Estimated by a model fitted to DFT

AuSn(10-10) [P6$_{3}$/mmc] on NbN(100) [Fm-3m] | ML-predicted r²SCAN+rVV10 | work of separation (WoS) 1.13 J/m^2
Gd$_{3}$NbO$_{7}$(010) [Cmcm] on RbLaO$_{2}$(10-14) [R-3m] | ML-predicted r²SCAN+rVV10 | work of separation (WoS) 1.16 J/m^2
Fm-3m Cu(110) on R-3m RbLaS2(0001) | ML-predicted r²SCAN+rVV10 (remark: this method failed a lab check: work of separation) | work of separation (WoS) 0.32 J/m^2
Co(10-10) [P6$_{3}$/mmc] on Ge(100) [Fd-3m] | ML-predicted r²SCAN+rVV10 (remark: this method failed a lab check: work of separation) | work of separation (WoS) 3.07 J/m^2
ZrSi(001) [Cmcm] on Cu$_{2}$CdSiS$_{4}$(010) [Pmn2$_{1}$] | ML-predicted r²SCAN+rVV10 (remark: this method failed a lab check: work of separation) | work of separation (WoS) 1.31 J/m^2
CoGa$_{3}$(001) [P4$_{2}$/mnm] on InAs(100) [F-43m] | ML-predicted r²SCAN+rVV10 (remark: this method failed a lab check: work of separation) | work of separation (WoS) 2.14 J/m^2
Pm-3m LiTl(100) on F-43m AlP(110) | ML-predicted r²SCAN+rVV10 (remark: this method failed a lab check: work of separation) | work of separation (WoS) 0.97 J/m^2
Cr(110) on a HfC(001) (rock salt structure) substrate | ML-predicted r²SCAN+rVV10 (remark: this method has passed no lab check, and failed one on pairs that react) | interfacial cleavage energy 3.19 J/m^2
Fm-3m La(111) on R32 Ni3S2(01-12) | ML-predicted r²SCAN+rVV10 | work of separation (WoS) 3.11 J/m^2
HoAs(100) [Fm-3m] on ZnSe(100) [F-43m] | ML-predicted r²SCAN+rVV10 (remark: this method failed a lab check: work of separation) | work of separation (WoS) 1.03 J/m^2
P42/ncm AuBr(001) on I4/mmm Sr4P2O(001) | ML-predicted r²SCAN+rVV10 | work of separation (WoS) 0.41 J/m^2
Cu$_{3}$Sn(001) [Pmmn] on ZrTe$_{2}$(0001) [P-3m1] | ML-predicted r²SCAN+rVV10 | work of separation (WoS) 0.48 J/m^2
Fd-3m LaPt2(110) on Fm-3m NaCl(110) | ML-predicted r²SCAN+rVV10 (remark: this method failed a lab check: work of separation) | work of separation (WoS) 0.93 J/m^2
Cu$_{3}$Au(111) on a N-terminated Ta$_{2}$N(−12−11) (ε-Fe2N structure) substrate | ML-predicted r²SCAN+rVV10 (remark: this method has passed no lab check, and failed one on pairs that react) | interfacial cleavage energy 2.72 J/m^2
HfC(100) [Fm-3m] on Ag$_{2}$O$_{3}$(010) [Fdd2] | ML-predicted r²SCAN+rVV10 (remark: this method failed a lab check: work of separation) | work of separation (WoS) 5.52 J/m^2
Mo(110) on a ZrO2-terminated BaZrO$_{3}$(001) (cubic perovskite structure) substrate | ML-predicted r²SCAN+rVV10 (remark: this method failed a lab check: a work of adhesion's change between two substrates) | interfacial cleavage energy 1.44 J/m^2
I4/mmm TiAl3(001) on Pnma Ir2Si(100) | ML-predicted r²SCAN+rVV10 | work of separation (WoS) 5.5 J/m^2
ScNi$_{2}$(100) [Fd-3m] on ThGe(100) [Fm-3m] | ML-predicted r²SCAN+rVV10 | work of separation (WoS) 2.67 J/m^2
P63/mmc TaS2(0001) on Fm-3m SnTe(111) | ML-predicted r²SCAN+rVV10 (remark: this method failed a lab check: work of separation) | work of separation (WoS) 0.58 J/m^2
P63/mmc Ti(10-11) on P6/mmm YSi2(11-20) | ML-predicted r²SCAN+rVV10 | work of separation (WoS) 3.1 J/m^2
Tm$_{2}$O$_{2}$S(0001) [P-3m1] on ZnS(10-10) [P6$_{3}$mc] [4H polytype] | ML-predicted r²SCAN+rVV10 | work of separation (WoS) 0.8 J/m^2
I4/mmm NbGa3(112) on R-3c NaNO3(10-14) | ML-predicted r²SCAN+rVV10 (remark: this method failed a lab check: work of separation) | work of separation (WoS) 0.53 J/m^2
Zr$_{2}$Ni(101) [I4/mcm] on Re(0001) [P6$_{3}$/mmc] | ML-predicted r²SCAN+rVV10 | work of separation (WoS) 4.31 J/m^2
Cu$_{3}$Al(100) [Pmmn] on Mo(111) [Im-3m] | ML-predicted r²SCAN+rVV10 | work of separation (WoS) 3.56 J/m^2